Approximate values: calculated results with some random noise added.

Approximate HSE puts the E(solute at interface) − E(solute in bulk Al$_{0.5}$Ga$_{0.5}$As) for Al- or Ga-site Si at the Al$_{0.5}$Ga$_{0.5}$As-on-GaAs(001) interface (1.56×10¹⁴ atoms/cm²) at about 0.02 eV.
In this work, the (2−/0) level relative to the valence band maximum for a native O interstitial (O$_{i}$) in m-HfO$_2$ at the approximate PBE0 level is 2.7 eV.
Estimated ΔE (replacing Si in Si$_{0.25}$Ge$_{0.75}$ atomic layer 6, with respect to the main interface site) for Al substituting for Ge or Si at the interface of Ge grown on Si$_{0.25}$Ge$_{0.75}$(001) (1.59×10¹⁴ atoms/cm²) (remark: the alloy is an ordered stand-in) (approximate r²SCAN): about 0.19 eV.
In approximate r²SCAN+rVV10 with HSE06 band edges, the conduction band discontinuity ΔE$_c$ (positive if higher in ZnWO$_4$) associated with a P2/c ZnWO$_4$(010)/I$\bar{4}$2d SiO$_2$(001) junction is about -3.98 eV.
